Values estimated by a neural network for real and hypothetical materials (not simulated directly).

When RbTlTe in P4/nmm is calculated with ML-HSE06+D3, the predicted band gap is 1.57 eV.

We ran ML-hybrid DFT (HSE06) on LiPTeS$_{2}$ in C2/m, #12 and found that its predicted band gap is 1.73 eV.

When NaCdInH$_{6}$ in P4$_{2}$nm, #102 is calculated with ML-hybrid DFT (HSE06), the predicted band gap is 3.03 eV.

We ran ML-hybrid DFT (HSE06) on C4H6CdO6 in P-1 and found that its predicted band gap is 5.10 eV.

We ran ML-hybrid DFT (HSE06) on Cu$_{5}$Ag$_{4}$Au$_{3}$F$_{5}$ in Pmmn, #59 and found that its predicted band gap is 0.00 eV.

When ZrSnTeS3 in P-3m1 is calculated with ML-DD-r²SCANH with spin-orbit coupling, the predicted band gap is 0.55 eV.

When NaMgCo$_{2}$F$_{8}$ in Cmmm, #65 is calculated with ML-GW (G₀W₀@r²SCAN), the predicted band gap is 1.21 eV.

When Li3SeF in Pm-3m is calculated with ML-hybrid DFT (HSE06), the predicted band gap is 4.64 eV.

We ran ML-hybrid DFT (HSE06) on Na$_{2}$SrS$_{2}$ in P$\bar{3}$m1, #164 and found that its predicted band gap is 3.96 eV.

When RbIn(CO$_{3}$)$_{2}$ in R$\bar{3}$, #148 is calculated with ML-hybrid DFT (HSE06), the predicted band gap is 5.35 eV.

When Rb$_{2}$GdP$_{2}$S$_{7}$ in C2, #5 is calculated with ML-hybrid DFT (HSE06), the predicted band gap is 3.33 eV.

We ran ML-hybrid DFT (HSE06) on Ge$_{3}$Rh$_{3}$As in R$\bar{3}$m, #166 and found that its predicted band gap is 0.00 eV.

We ran ML-hybrid DFT (HSE06) on La$_{2}$Ni$_{4}$ZnSb$_{3}$ in P$\bar{4}$m2, #115 and found that its predicted band gap is 0.00 eV.

We ran ML-DD-r²SCANH with spin-orbit coupling on Ba$_{3}$In$_{2}$Sn$_{2}$S$_{8}$ in P2$_{1}$, #4 and found that its predicted band gap is 2.94 eV.

When MgMn$_{5}$AgAuS$_{10}$ in R$\bar{3}$m, #166 is calculated with ML-hybrid DFT (HSE06), the predicted band gap is 0.00 eV.

We ran ML-hybrid DFT (HSE06) on Fe8TeIr3O16 in Fddd and found that its predicted band gap is 1.18 eV.

When ScIn$_{3}$S$_{6}$ in R3, #146 is calculated with ML-hybrid DFT (HSE06), the predicted band gap is 2.34 eV.

We ran ML-hybrid DFT (HSE06) on Gd$_{3}$Ta$_{12}$SbO$_{36}$ in Cm, #8 and found that its predicted band gap is 4.21 eV.

We ran ML-hybrid DFT (HSE06) on Ba$_{2}$SnS$_{3}$F$_{2}$ in R3m, #160 and found that its predicted band gap is 2.94 eV.

We ran ML-hybrid DFT (HSE06) on Na$_{2}$Y$_{2}$Zn$_{5}$Ge$_{2}$Mo$_{9}$O$_{28}$ in P2/c, #13 and found that its predicted band gap is 1.96 eV.

When Te$_{24}$O$_{49}$ in P1, #1 is calculated with an ML model of an optimally tuned hybrid, the predicted band gap is 4.44 eV.

When SrNb$_{2}$SeO$_{9}$ in Immm, #71 is calculated with ML-evGW0, the predicted band gap is 4.15 eV.

We ran ML-hybrid DFT (HSE06) on CeRh2Ir5 in R3 and found that its predicted band gap is 0.00 eV.

When ordered Mg$_{0.75}$Zn$_{0.25}$Te in I$\bar{4}$2m, #121 is calculated with ML-GW (G₀W₀@r²SCAN), the predicted band gap is 3.62 eV.

When RhO(SO4) in C2/c is calculated with ML-hybrid DFT (HSE06), the predicted band gap is 0.42 eV.

We ran ML-hybrid DFT (HSE06) on Zr$_{2}$CuSi$_{2}$ in C2/m, #12 and found that its predicted band gap is 0.00 eV.

When Li2ZnSnSSe3 in P1 is calculated with ML-hybrid DFT (HSE06), the predicted band gap is 2.70 eV.

We ran ML-hybrid DFT (HSE06) on Rb$_{6}$Mg$_{2}$Te$_{3}$Br$_{4}$Cl$_{12}$ in C2, #5 and found that its predicted band gap is 2.18 eV.

We ran ML-hybrid DFT (HSE06) on InAl$_{2}$As$_{3}$ in Cmc2$_{1}$, #36 and found that its predicted band gap is 2.06 eV.

We ran ML-hybrid DFT (HSE06) on Cs$_{2}$La$_{2}$Zn$_{2}$GaS$_{8}$ in P1, #1 and found that its predicted band gap is 1.23 eV.

When Li$_{5}$SbTe in I4$_{1}$md, #109 is calculated with ML-hybrid DFT (HSE06), the predicted band gap is 1.89 eV.

When Sr$_{2}$SAs$_{2}$O$_{8}$ in R3m, #160 is calculated with ML-hybrid DFT (HSE06), the predicted band gap is 5.71 eV.